* MgTe (P6_3mc), I_Te: ML-r2SCAN+rVV10 with HSE06 band edges (remark: further charges may be stable) transition level above valence band (+1/0) 3.27 eV
* CaZr2N3 (I4/mmm): ML-r2SCAN formation energy -1.76 eV/atom